{"compound": "NaLi2AsIr2O8", "space_group": "P-1", "method": "ML-DFT-r2SCAN", "e⁻ polaron eff. mass [m_e]": 5.2}
{"compound": "Au3CuGa4Te8", "space_group": "P21", "method": "ML-r2SCAN+rVV10 and r2SCAN", "e⁻ polaron eff. mass [m_e]": 0.080}
{"compound": "SiSn₂O₆", "space_group": "P4₂/mnm, No. 136", "method": "ML-DFT-r2SCAN", "e⁻ polaron eff. mass [m_e]": 0.378}
{"compound": "PbZrO4", "space_group": "I41/a", "method": "ML-DFT-r2SCAN", "e⁻ polaron eff. mass [m_e]": 0.64}
{"compound": "SrSnS₃", "space_group": "Pnma, No. 62", "method": "ML-r2SCAN+rVV10 and r2SCAN", "e⁻ polaron eff. mass [m_e]": 0.90}
{"compound": "Mg₂Zr₄Sb₆Pd₄Ru", "space_group": "I4̄2d, No. 122", "method": "ML-DFT-r2SCAN", "e⁻ polaron eff. mass [m_e]": 0.67}
{"compound": "Tl₂In₃Ag₅Se₅S₅", "space_group": "P2₁, No. 4", "method": "ML-DFT-r2SCAN", "e⁻ polaron eff. mass [m_e]": 0.105}
{"compound": "PrInTeO₆", "space_group": "C2/c, No. 15", "method": "ML-DFT-r2SCAN", "e⁻ polaron eff. mass [m_e]": 0.69}
{"compound": "BaY₂TiO₆", "space_group": "P2₁, No. 4", "method": "ML-DFT-r2SCAN", "e⁻ polaron eff. mass [m_e]": 13.1}
{"compound": "ZrSiTe₄", "space_group": "Cmc2₁, No. 36", "method": "ML-r2SCAN+rVV10 and r2SCAN", "e⁻ polaron eff. mass [m_e]": 0.42}
{"compound": "RbLuO₂", "space_group": "R3̄m, No. 166", "method": "ML-DFT-r2SCAN", "e⁻ polaron eff. mass [m_e]": 0.93}
{"compound": "Sn₃GeTeS₃", "space_group": "Cmc2₁, No. 36", "method": "ML-r2SCAN+rVV10 and r2SCAN", "e⁻ polaron eff. mass [m_e]": 0.390}
{"compound": "Ca2LaRbF8", "space_group": "I4/mmm", "method": "ML-DFT-r2SCAN", "e⁻ polaron eff. mass [m_e]": 14.0}
{"compound": "Mg₇ScBe₇Se₁₆", "space_group": "Cm, No. 8", "method": "ML-DFT-r2SCAN", "e⁻ polaron eff. mass [m_e]": 1.48}
{"compound": "AgInTeSe", "space_group": "Cc", "method": "ML-r2SCAN+rVV10 and r2SCAN", "e⁻ polaron eff. mass [m_e]": 0.064}
{"compound": "Li3AlSiB4O11", "space_group": "Pmn21", "method": "ML-DFT-r2SCAN", "e⁻ polaron eff. mass [m_e]": 0.92}
{"compound": "SrAg₂ZrS₄", "space_group": "I222, No. 23", "method": "ML-r2SCAN+rVV10 and r2SCAN", "e⁻ polaron eff. mass [m_e]": 0.95}
{"compound": "BaLa₂Se₄", "space_group": "Pnma, No. 62", "method": "ML-r2SCAN+rVV10 and r2SCAN", "e⁻ polaron eff. mass [m_e]": 0.83}
{"compound": "K4Cd3Si3Au6S14", "space_group": "I-4", "method": "ML-DFT-r2SCAN", "e⁻ polaron eff. mass [m_e]": 0.50}
{"compound": "Ag₂ZrSeO₆", "space_group": "R3̄, No. 148", "method": "ML-DFT-r2SCAN", "e⁻ polaron eff. mass [m_e]": 0.57}
{"compound": "AgGdO₂", "space_group": "P6₃/mmc, No. 194", "method": "ML-DFT-r2SCAN", "e⁻ polaron eff. mass [m_e]": 0.83}
{"compound": "CsRbZn₈Sb₂Te₆O₃₂", "space_group": "P1̄, No. 2", "method": "ML-DFT-r2SCAN", "e⁻ polaron eff. mass [m_e]": 0.58}
{"compound": "Sr₂MoP₃", "space_group": "P1̄, No. 2", "method": "ML-DFT-r2SCAN", "e⁻ polaron eff. mass [m_e]": 0.93}
{"compound": "RaIn₂F₈", "space_group": "C2/m, No. 12", "method": "ML-DFT-r2SCAN", "e⁻ polaron eff. mass [m_e]": 1.02}
{"compound": "SrTeO₄", "space_group": "P2₁/c, No. 14", "method": "ML-DFT-r2SCAN", "e⁻ polaron eff. mass [m_e]": 0.91}
{"compound": "Ga₂GeSe₅", "space_group": "P6₃/m, No. 176", "method": "ML-DFT-r2SCAN", "e⁻ polaron eff. mass [m_e]": 0.322}
{"compound": "Sr₂Cl₃", "space_group": "C2/m, No. 12", "method": "ML-DFT-r2SCAN", "e⁻ polaron eff. mass [m_e]": 1.31}
{"compound": "Ag3CuY4Te8", "space_group": "P-4", "method": "ML-r2SCAN+rVV10 and r2SCAN", "e⁻ polaron eff. mass [m_e]": 0.57}
{"compound": "Y2BiScO6", "space_group": "P-1", "method": "ML-DFT-r2SCAN", "e⁻ polaron eff. mass [m_e]": 2.25}
{"compound": "BaMgZn2O2Te2", "space_group": "P3m1", "method": "ML-DFT-r2SCAN", "e⁻ polaron eff. mass [m_e]": 0.233}
{"compound": "Cs₂S", "space_group": "Fm3̄m, No. 225", "method": "ML-DFT-r2SCAN", "e⁻ polaron eff. mass [m_e]": 0.57}
{"compound": "Ba₄Hf₃O₁₀", "space_group": "I4/mmm, No. 139", "method": "ML-DFT-r2SCAN", "e⁻ polaron eff. mass [m_e]": 1.25}